Q: What does ML-r²SCAN+rVV10 with HSE06 band edges give for R-3m KHoS2 (10-14) deposited on Pnma LaInO3 (110), fit 2 (remark: 4f levels left out)?
A: The hole barrier from the film into the substrate is 1.47 eV.

Q: What does ML-r2SCAN give for Hf3Bi in Pm-3n?
A: The formation energy per atom is -0.06 eV atom⁻¹.

Task: estimate the ML-HSE06 result for the K2NaGeS4(120) surface in Pmn21 (from the bulk band edges).
Answer: valence band maximum below the vacuum level 4.79 eV

Q: What does ML-LDA give for the Co6Ni9Ge5(010) surface in P212121?
A: The surface energy is 2.15 J m-2.

Task: estimate the ML-r2SCAN result for GaNb(PO4)2(CrO4) in Cc.
Answer: hole eff. mass 5.3 m_e

Q: What does ML-r2SCAN give for Sr and C on each other's sites in Li2SrC3 in I4/mmm (charge: 0)?
A: The close anti-site pair energy is 7.07 eV.

Q: What does ML-r²SCAN with HSE06's shift give for amorphous AgGeSbS (atomic ratio Ag:Ge:Sb:S = 31:20:32:17) (remark: a learned potential made the glass; this method failed a lab check)?
A: The predicted Tauc gap is 0.31 eV.

Task: estimate the ML-HSE06 + spin-orbit coupling result for the In0.8125Ga0.1875As0.5P0.5/AlAs0.125Sb0.875 interface (substrate: InP(001)) (remark: this method failed a lab check).
Answer: electron barrier from the first layer into the second layer 0.78 eV

Task: estimate the ML-HSE06 result for AgAl(WO3)2 in Pna21.
Answer: predicted band-gap energy 1.25 eV

Task: estimate the ML-r2SCAN result for Ti3BP in P21/m.
Answer: formation energy per atom -0.98 eV atom⁻¹

Task: estimate the ML-r²SCANh result for Cu2Tc3V(SO4)6 in P1.
Answer: formation energy per atom -1.47 eV atom⁻¹

Task: estimate the ML-r²SCANh result for Zn5Si3O11 in P-1 (remark: without LO-TO splitting).
Answer: ω_max(Γ) 1054 cm^-1

Task: estimate the ML-r2SCAN result for the Ca3Pd4As4(011) surface in Immm.
Answer: surface energy 0.83 J m-2

Task: estimate the ML-r²SCAN+rVV10 result for amorphous B–W–Ge–O (16.6 at.% B, 10.7 at.% W, 5.2 at.% Ge and 67.5 at.% O) (remark: a learned potential made the glass).
Answer: Young modulus 34.0 GPa

Q: What does ML-HSE06 + spin-orbit coupling give for the GaSb/Hg0.0625Zn0.9375Te interface (substrate: InP(001)) (remark: this method failed a lab check)?
A: The electron barrier from the first layer into the second layer is 0.38 eV.

Q: What does ML-HSE06 + spin-orbit coupling give for the In0.9375Ga0.0625As0.9375Sb0.0625/GaAs0.25Sb0.75 interface (substrate: GaSb(001)) (remark: this method failed a lab check)?
A: The hole barrier from the first layer into the second layer is -0.45 eV.